Task: estimate the ML-r²SCAN result for the (107) surface plane of BaSrMo2O8 (I-4m2).
Answer: E_surf 0.41 J m⁻²

Task: estimate the ML-r²SCAN result for Sr3CdPb2O8 (P1) (evaluated at temperature T = 300 K).
Answer: isotopically pure κph 2.32 W/(m·K)